Task: estimate the ML-r²SCAN+rVV10 result for glassy Ge₀.₄₉Ga₀.₄₁Al₀.₁Ox (remark: a learned potential made the glass).
Answer: energy of formation -1.94 eV/atom

Task: estimate the ML-r²SCAN+rVV10 result for glassy Sn₀.₇Na₀.₁₇Si₀.₁₃Ox (remark: a learned potential made the glass).
Answer: energy of formation -1.93 eV/atom

Q: What does ML-r²SCAN+rVV10 give for amorphous Zn43Ge30W20In7 oxide (remark: a learned potential made the glass)?
A: The energy of formation is -1.84 eV/atom.

Task: estimate the ML-r²SCAN+rVV10 result for glassy La–Te–S (25 at.% La, 64 at.% Te and 11 at.% S) (remark: a learned potential made the glass).
Answer: energy of formation -0.85 eV/atom

Task: estimate the ML-r²SCAN+rVV10 result for amorphous Ti53Zr42La5 oxide (remark: a learned potential made the glass).
Answer: energy of formation -3.50 eV/atom

Q: What does ML-r²SCAN+rVV10 give for glassy Sb–Te–Se (31 at.% Sb, 23 at.% Te and 46 at.% Se) (remark: a learned potential made the glass)?
A: The energy of formation is -0.09 eV/atom.

Task: estimate the ML-r²SCAN+rVV10 result for glassy InGaWOx (In:Ga:W = 81:10:9) (remark: a learned potential made the glass).
Answer: energy of formation -1.86 eV/atom

Q: What does ML-r²SCAN+rVV10 give for glassy Zr₀.₆₂Sc₀.₃₈Ox (remark: a learned potential made the glass)?
A: The energy of formation is -3.72 eV/atom.